These calculated values have been blurred a little, so none is exact

compound, case, theory, "E_b (Fermi energy at the conduction band edge, > 0 is attractive) [eV]"
ferroelectric orthorhombic hafnium(IV) oxide, La-Sc pair (La(Hf)–Sc(Hf)), approximate HSE06, -0.11